These calculated values have been blurred a little, so none is exact

Crystal, Case, Theory, Result
m-HfO2, Sc_Hf-Ta_Hf complex, approximate HSE06, ε(+1/0) above the valence band maximum 0.53 eV
α-quartz SiO2, first-neighbour pair formed by C occupying one O site and one C atom in place of a host O atom, approximate HSE06, energy of the 0/-1 transition above the valence band top 6.03 eV